Output of a DFT surrogate for known or invented materials.

At the ML-HSE06 level, interstitial O in thallium titanium oxide (Tl4TiO4) in Pnma, No. 62 (remark: further charges may be stable) shows a trap level E_t − E_v (0/+) of 0.54 eV. At the ML-r²SCAN+rVV10 with HSE06 band edges level, interstitial Ho in intermetallic HoSr3Bi3 in R-3, No. 148 (remark: further charges may be stable; 4f levels left out) shows a trap level E_t − E_v (0/+) of 0.86 eV. According to ML-HSE06, a Cl substitutional on Se in Li3BSe3 in Pnma, No. 62 (remark: further charges may be stable) has a trap level E_t − E_v (0/+) of 2.47 eV. At the ML-r²SCAN with HSE06 band edges level, a Cl substitutional on O in orthorhombic InVO4 (remark: further charges may be stable) shows a trap level E_t − E_v (0/+) of 2.97 eV. According to ML-HSE06, a missing O atom in InAsO4 in Cmcm, No. 63 (remark: further charges may be stable) has a trap level E_t − E_v (0/+) of 1.27 eV. At the ML-HSE06 level, N on O's site in NaNbO3 in R-3c (remark: further charges may be stable) shows a trap level E_t − E_v (0/+) of 1.68 eV. At the ML-HSE06 level, a Ca substitutional on Cd in beryllium cadmium tin arsenide (BeCdSn2As4) in I-4, No. 82 (remark: further charges may be stable) shows a trap level E_t − E_v (0/+) of 0.01 eV. At the ML-HSE06 level, interstitial In in yttrium indium nitride (YIn2N3) in P-3m1, No. 164 (remark: further charges may be stable) shows a trap level E_t − E_v (0/+) of 1.85 eV.